{"compound": "gold zinc antimonide (Au2ZnSb)", "space_group": "Pmmn", "method": "ML-r2SCAN+rVV10", "intensity reflection coefficient at 450 nm [%]": 68.0}
{"compound": "Fm-3m Co2MnAl(110) on P63/m Ca5P3O12F(0001)", "method": "ML-r2SCAN+rVV10", "smallest cross-interface atomic separation [Å]": 1.97}